According to ML-r²SCAN, triclinic C₁₄H₉MnO₇ in P1̄, triclinic has an electronic permittivity by r2SCAN of 3.09.

At the ML-r²SCAN level, monoclinic K₃PmO₄(OH)₂·2H₂O in P2₁/c, monoclinic (remark: without LO-TO splitting) shows a highest zone-center phonon frequency of 3775 cm-1.

According to ML-r2SCAN+rVV10 with HSE06 band edges, Fm-3m NbN(100) on P63mc CdSe(11-20) (remark: this method failed a lab check) has an electron barrier of -0.14 eV.

At the ML-r2SCAN+rVV10 level, Na6MgBr8 in Fm-3m shows a formation energy of -1.79 eV/atom.

At the ML-r²SCAN level, Hf3Zn2Cu2Si4 in I4/mmm shows a predicted band gap of 0.00 eV.

According to ML-r²SCAN, tetragonal Sc₃Si₆N₁₁(110) in P4bm, tetragonal (from the bulk band edges) has an ionization energy of 4.67 eV.

According to ML-r²SCAN, orthorhombic NiSn₃O₉(110) in Cmcm, orthorhombic has a surface energy of 0.98 J/m2.

At the ML-r²SCAN level, glassy Al₃₂.₄B₄.₈Sc₂.₈O₆₀ (remark: a learned potential made the glass) shows a static dielectric constant of 8.5.

At the ML-r²SCAN level, hexagonal Ba₃Ca₆Sn₂Ir₂O₁₇ in P6₃/mmc, hexagonal shows a mean electron effective mass of 6.6 m_e.

At the ML-r²SCAN level, orthorhombic LiTiNb₅O₉ in Ima2, orthorhombic shows a plasma frequency of 1.35 eV.

According to ML-r2SCAN+rVV10, a neutral missing Hg atom in tetragonal MgHg₂Cd₂Se₅ in I4̄m2, tetragonal (μ_Hg at the Hg-rich limit) has a formation energy of 2.14 eV.

According to ML-HSE06, RaMn(PO4)2 in C2/m has an electronic permittivity of 3.47.

According to ML-HSE06, glassy La₂₅.₁Mg₁₄.₉Sr₆.₅O₄₂.₉N₁₀.₇ (remark: a learned potential made the glass) has a predicted gap with tail states of 3.09 eV.

At the ML-r2SCAN+rVV10 with HSE06 band edges level, hexagonal BaNiO₃(112̄0) grown on trigonal HfSe₂(0001), fit 2 shows a valence offset (film less substrate) of -1.54 eV.

According to ML-r2SCAN+rVV10, glassy tin-antimony-selenium (5 at.% Sn, 7 at.% Sb and 88 at.% Se) (remark: a learned potential made the glass) has a formation energy of 0.01 eV/atom.

At the ML-r²SCAN level, amorphous Ni58Nb22B20 (remark: a learned potential made the glass) shows a formation energy of -0.20 eV/atom.

At the ML-r2SCAN with HSE06 band edges level, ZnSe(110) contacted by ErGa₃ (remark: this method failed a lab check; 4f levels left out) shows an electron barrier of 0.58 eV.

According to ML-r²SCAN, monoclinic Li₃InRh₂O₆ in C2/m, monoclinic has a shear modulus of 56 GPa.

According to ML-r²SCAN, monoclinic Ga₅RuO₄ in C2/m, monoclinic has a formation energy of -1.37 eV/atom.

At the ML-r²SCAN level, crystalline Cu3AlC4 on amorphous SiO2 (remark: a learned potential made the glass) shows a unrelaxed work of separation of 0.93 J/m².

According to ML-r²SCAN, rhombohedral La₃SnO₆ in R3, rhombohedral has a shear modulus of 33.2 GPa.

At the ML-r2SCAN+rVV10 level, monoclinic K₈Pb₃SnCl₁₆ in C2/m, monoclinic shows a shear modulus of 8.6 GPa.

According to ML-HSE06, trigonal Ta₆OCl₂ in P3̄1m, trigonal has a predicted band gap of 0.00 eV.

At the ML-r2SCAN+U level, tetragonal CrGeVO₆ in P4₂nm, tetragonal (for T = 300 K) shows an isotopically pure lattice thermal conductivity of 11.7 W/(m K).